Estimated by a model fitted to DFT

According to ML-HSE06, As on N's site next to N on Ga's site in wurtzite GaN has a binding energy (attraction positive) for As_N(0) + N_Ga(+1) → As_N–N_Ga(+1) of 1.86 eV. According to ML-HSE06, a nearest-neighbor pair of a Cu interstitial and Si in place of one C atom in 4H-SiC (remark: shallow levels aren't counted) has a transition level above valence band (+1/0) of 2.65 eV. According to surrogate HSE06, B on Hf's site next to interstitial C in monoclinic HfO2 has a binding energy (positive if they attract) (B_Hf(-1) + C_i(+1) → B_Hf–C_i(0)) of 2.99 eV. At the ML-estimated HSE06 level, the nearest-neighbour pair of Cu substituting for Hf and the Cd-on-Si substitution in hafnon (HfSiO4) shows a binding energy (positive if they attract) (Cd_Si(0) + Cu_Hf(-1) → Cd_Si–Cu_Hf(-1)) of 1.33 eV. According to ML-predicted HSE06, interstitial Ge paired with F at an interstitial site at nearest-neighbour distance in diamond-cubic Ge has a binding energy for E_F pinned at mid-gap of 1.07 eV. At the estimated HSE06 level, a complex of an Ag_Si substitution and a Ca_Si substitution in α-quartz SiO2 shows an equilibrium binding energy at the valence band's top of 1.68 eV. At the ML-predicted r2SCAN level, the As interstitial in charge state -1 in zinc-blende ZnTe shows a migration energy of 0.58 eV. At the surrogate HSE06 level, the V_O-Cr_i complex in rutile GeO2 (P42/mnm) (remark: shallow levels aren't counted) shows a transition level below conduction band (+1/0) of 0.39 eV. According to ML-predicted HSE06, a complex of an interstitial Co atom and a single F interstitial at nearest-neighbour separation in c-Si has a binding energy when E_F lies at the valence band's top of -0.14 eV. At the ML-estimated HSE06 level, Mo at a site normally held by La in the first coordination shell of Ti on the La sublattice in hexagonal La2O3 (remark: shallow levels aren't counted) shows a E(+2/+1) − E_VBM of 3.74 eV. At the ML-estimated HSE06 level, a chlorine atom occupying an oxygen site paired with a germanium atom occupying an yttrium site in cubic Y2O3 (Ia-3) shows a binding energy (positive if they attract) (Cl_O(+3) + Ge_Y(+1) → Cl_O–Ge_Y(+4)) of 0.59 eV. According to ML-estimated r2SCAN, W_i [0] in α-Al2O3 has a long-range migration barrier of 2.32 eV. At the surrogate HSE06 level, Be at an interstitial site with the Sn-on-Si substitution as its nearest neighbour in sinoite (Si2N2O) shows a charge-neutral pair binding energy of 2.34 eV. According to ML-estimated HSE06, a complex of substitutional Ga on the Cu site and the Nb-on-Cu substitution at nearest-neighbour separation in Cu2O (Pn-3m) (remark: shallow levels aren't counted) has a +1/0 charge-state transition energy above the VBM of 1.62 eV. According to ML-predicted HSE06, the nearest-neighbour configuration of one Ba atom in place of a host Ga atom and Mg at a site normally held by In in InGaZnO4 (P2/m) (an ordered alloy) (remark: shallow levels aren't counted) has a ε(+2/+1) above the valence band maximum of 0.1 eV. According to surrogate DFT-HSE06, vanadium (V, which isn't a vacancy) on Si's site next to interstitial F in zinc-blende SiGe (F-43m) (an ordered alloy) (remark: shallow levels aren't counted) has a transition level below conduction band (-1/-2) of 0.15 eV.